The following values are all machine-learning estimates of the named functional's results, rather than calculations or measurements. Some random noise has been added.

Going by ML-predicted HSE06, the interstitial binding energy (relative to the existing neutral cluster and a distant neutral interstitial, positive if bound) for the complex formed when one Pt atom in an interstitial position joins the N2V cluster in Si should be 2.9 eV.
The ML-predicted HSE06 result for the neutral-pair binding energy (positive when the pair is more stable than its separate neutral parts) of the Zr_i defect directly beside an extra B atom between lattice sites in rock-salt MgO is 5.5 eV.
Applied to the first-neighbour pair formed by Al on the Te sublattice and an added Ti atom on top of the layer in monolayer MoTe2, ML-predicted HSE06 gives the association energy (energy released on pairing, with all species neutral) as 1.17 eV.
For the Pd(111)/ZnO(10-10) (wurtzite structure) boundary decorated with 1.1e15 atoms/cm² of N (remark: not checked against measurements), the ML-predicted r2SCAN work of separation (relaxed separated slabs minus the joined interface, per unit area, with the impurity on its preferred side) is 0.14 J/m2.
